Properties predicted by machine learning for known or invented materials.

* SrMgCo (Cmcm): ML-DFT-r2SCAN formation energy per atom 0.09 eV/atom
* CaZn₂Ti₂ (P4/nmm, No. 129): ML-DFT-r2SCAN formation energy per atom -0.10 eV/atom